## GaN(0001) covered by VN
ML-r2SCAN with HSE06 band edges results
remark: this method failed a lab check
electron barrier: 1.01 eV

## In2TaO5 in P-1, interstitial O, in the growth that favours it most
ML-r2SCAN with HSE06 band edges results
remark: further charges may be stable
formation energy with Fermi level in mid gap: 1.88 eV

## La4ThSb5 in I4/m, (110) surface
ML-r2SCAN results
work function: 3.19 eV

## ScDy2N2 in R-3m
ML-r2SCAN+D4 results
remark: 4f levels left out
estimated band gap: 0.00 eV

## monolayer MoS2 on Ti2CCl2
ML-r2SCAN+rVV10 with HSE06 band edges results
remark: this method failed a lab check
electron barrier: 0.56 eV

## Ag in Fm-3m, dilute S solute
ML-r2SCAN results
heat of solution from its element: 0.40 eV

## LiGdPuAgCl12 in R-3
ML-r2SCAN+U+rVV10 results
estimated band gap: 0.55 eV

## Zr4CoAg in F-43m
ML-r2SCAN results
bulk modulus: 114 GPa